Pd(001) on Ti-ended CaTiO3(010) (orthorhombic perovskite structure) by ML-r²SCAN+rVV10 with HSE06 band edges -> n-type barrier height 1.00 eV
In(101) on NaF(110) (rock salt structure) by ML-r²SCAN+rVV10 with HSE06 band edges -> n-type barrier height 2.86 eV
Ru(0001) on Bi2O3(−101) (bismite structure) by ML-r²SCAN+rVV10 with HSE06 band edges -> n-type barrier height 1.43 eV
CuPd(110)/Bi₂O₃(1̄01) by ML-r²SCAN+rVV10 with HSE06 band edges -> n-type barrier height 1.74 eV
TiAl(101)/SnO₂(100) by ML-r²SCAN+rVV10 with HSE06 band edges -> n-type barrier height -0.57 eV
TiN(001)/YVO₄(100) by ML-r²SCAN+rVV10 with HSE06 band edges -> n-type barrier height 0.15 eV
CoAl(110) on SrMoO4(112) (scheelite structure) by ML-r²SCAN+rVV10 with HSE06 band edges -> n-type barrier height 0.90 eV
Ga(010)/Ta₃N₅(011) by ML-r²SCAN+rVV10 with HSE06 band edges -> n-type barrier height 0.07 eV